| Formula | Space group | Method | Plasma frequency [eV] |
|---|---|---|---|
| Ba2PdSn6 | Amm2 | ML-DFT (r2SCAN) | 3.9 |